Estimates from a network trained on simulations for materials that may not exist (not first-principles results).

1. triclinic KH2SeOF4 (P-1): ML-r2SCAN+rVV10 E_form -1.87 eV per atom
2. Fm-3m TaN(100) on C2/m In2Si2O7(010): ML-r2SCAN+rVV10 (remark: this method failed a lab check) W_sep 2.27 J m⁻²
3. amorphous silica–YCr interface: ML-DFT (r2SCAN) (remark: a learned potential made the glass; this method failed a lab check) EWF 3.20 eV
4. cubic Ni (nickel) (Fm-3m), dilute limit of Ru doping: ML-DFT (r2SCAN) enthalpy of dissolution of the solute from its elemental form 0.54 eV
5. amorphous AsSe (atomic ratio As:Se = 55:45): ML-r2SCAN+rVV10 (remark: a learned potential made the glass) mass density (ρ) 4.48 g/cm3
6. tetragonal Co6RhSn (P4/mmm): ML-DFT (r2SCAN) B0 184 GPa
7. amorphous Si88Nb8B4 oxynitride with 19% N: ML-DFT (r2SCAN) (remark: a learned potential made the glass) ε(0) 5.28
8. interface of In0.1875Al0.5Ga0.3125N with In0.3125Al0.4375Ga0.25N grown on Al0.1875Ga0.8125N(0001): ML-HSE06 + SOC (remark: this method failed a lab check) valence band offset (In0.1875Al0.5Ga0.3125N relative to In0.3125Al0.4375Ga0.25N) -0.21 eV
9. rhombohedral Ca2BiSbO6 (R3): ML-DFT (r2SCAN) B0 119 GPa
10. BaMg5Te6 (C2/m), interstitial Mg: ML-r2SCAN+rVV10 with HSE06 band edges (remark: further charges may be stable) (+/0) defect level above the top of the valence band 1.80 eV
11. monoclinic Na2CuTeAs3S6 (C2/m): ML-r2SCAN+rVV10 estimated electronic band gap 0.84 eV
12. orthorhombic BaB4O7 (barium tetraborate) (Cmcm): ML-DFT (r2SCAN) effective hole mass 2.60 m_0
13. monoclinic SrCa4(PO4)3F (P2_1/m), neutral strontium vacancy, under strontium-rich conditions: ML-DFT (r2SCAN) E_f 11.17 eV
14. orthorhombic Sr2GeGaO5 (Ima2), (0 1 0)-oriented surface: ML-DFT (r2SCAN) valence band maximum below the vacuum level 4.88 eV
15. amorphous GeAsSeS (atomic ratio Ge:As:Se:S = 10:43:39:8): ML-r2SCAN+rVV10 (remark: a learned potential made the glass) mass density (ρ) 4.26 g/cm3
16. tetragonal NiIr (I4/m), neutral iridium vacancy, under iridium-rich conditions: ML-DFT (r2SCAN) E_f 1.92 eV